Estimates only: a machine-learned model predicted what each named method would give, and no value below is a calculation or measurement. Some random noise has been added.

Property: segregation energy; system: the Sn_Si substitutional defect at the boundary between Si(001) and a film of TiCu (remark: an idealized interface); surrogate r2SCAN value: -0.6 eV.
[surrogate r2SCAN] The bulk-to-interface transfer energy (dopant energy at the best interface site minus that in the semiconductor) for the Sn-on-Ge substitution located at the Ge(111)/NbNi3 boundary (remark: an idealized interface) is -0.59 eV.
Based on surrogate HSE06, the pair binding strength (energy by which the neutral pair lies below its separate neutral constituents) for Ti on the Zr sublattice and Au on the Zr sublattice in adjacent positions in the monoclinic ZrO2 lattice is estimated at about 0.6 eV.
Surrogate HSE06 puts the pair stabilization energy (energy saved by combining two neutral defects into a neutral complex) for a defect pair in Ge with interstitial S next to one Ni atom in an interstitial position at 1.0 eV.
Surrogate r2SCAN predicts the minimum segregation energy (interface minus semiconductor interior, at the most favourable site) for an extra Ta atom between lattice sites located at the Si(001)/Sc2Pt (relaxed from COD 2106085) boundary (remark: an idealized interface) to be about -2.6 eV.
At the surrogate r2SCAN level, the segregation energy (minimum dopant energy over interface sites minus its energy within the semiconductor) for the Pt2Si/Si(111) interface with an interstitial Co atom (remark: an idealized interface) is -1.5 eV.
For the nearest-neighbour pair of Ru substituting for Ge and the Si-on-O substitution in rutile GeO2, we find the surrogate HSE06 pair binding energy (neutral charge states, negative if unbound) to be 1.3 eV.
The table lists the surrogate r2SCAN minimum segregation energy (interface minus semiconductor interior, at the most favourable site) for Sb substituting for Si at the interface between ZrGe and Si(001) (remark: an idealized interface) as -1.05 eV.
The surrogate HSE06 data give the binding energy (energy released when two neutral defects form a neutral pair) for rutile SnO2 with a single Li interstitial sitting right next to C at an interstitial site as 1.1 eV.
Entry for the first-neighbour pair formed by an extra N atom between lattice sites and Pt occupying one Si site in Si: surrogate HSE06 association energy (energy released on pairing, with all species neutral) = 1.33 eV.
The dopant segregation energy (best interface site relative to the semiconductor interior, negative if the interface is preferred) obtained with surrogate r2SCAN for an interface between PtTe2 and Si(110) containing one N atom in place of a host Si atom (remark: an idealized interface) is -1.3 eV.
Surrogate r2SCAN | an interstitial Au atom at the boundary between Si(110) and a film of Lu (remark: an idealized interface) | dopant segregation energy (best interface site relative to the semiconductor interior, negative if the interface is preferred) | -3.35 eV
The sequential binding energy (energy with which the preformed neutral cluster holds one further neutral interstitial) that surrogate HSE06 assigns to silicon containing interstitial Zr attached to a cluster of three S substituted next to a vacancy is about 2.3 eV.
